Estimates, from a fitted model

# ML-estimated hardness H [GPa]; ML-estimated formation enthalpy [eV/atom]; ML-estimated highest phonon frequency [cm⁻¹]; ML-estimated average volume per atom [Å³]
Ge4Te3Pb: 1.30 -0.16 182 27
FV: 5.2 -2.04 339 12.0
AuV₂: 4.20 -0.06 300 14.7
Ti₀.₅₈Zr₀.₄₂N: 19.0 -1.85 588 10.7
Pd₁₇S₁₅: 3.74 -0.38 395 16.9
Al4CoFeMnCu: 5.7 -0.35 385 12.7
SiW₃: 15.9 -0.13 355 14.7
WSe₀.₄S₁.₆: 6.0 -0.86 438 18.3
Cs2Sn(TeS3)2: 1.04 -0.65 385 31
HoMnCuS₃: 2.60 -1.40 328 19.9
BaFe6H8O14 (space group P21/c): 5.7 -1.57 2093 9.4
cubic Er₅Fe₃O₁₂ (space group Ia3̄d): 9.0 -3.11 693 12.7
EuGdAgSe₃: 1.60 -1.69 181 26
PrNb₄Ge₁₂: 6.8 -0.41 285 17.5
Ti₂SiC: 5.3 -0.85 649 12.8
Ti₀.₃Al₀.₇N: 24.7 -1.61 736 9.5
Cr₆Zn₆Tb: 4.90 -0.10 297 15.0
K3LaCl6: 0.56 -2.43 247 32
Rb₃MgCu₇S₆: 1.68 -0.80 365 20
Mn₁₇Al₈Fe₁₇Ni₃₃Ru₁₇Pt₈: 3.17 -0.25 309 12.8
TaTiCoC₃: 17.8 -0.52 812 10.0
Ti₀.₇₃₈Hf₀.₀₈₂Ta₀.₁Al₁.₀₈: 4.86 -0.41 367 16.5
Mn₁.₇₁Ge₂.₂₉: 5.1 -0.12 287 14.7
BaIn₂Ge₂: 2.63 -0.42 194 27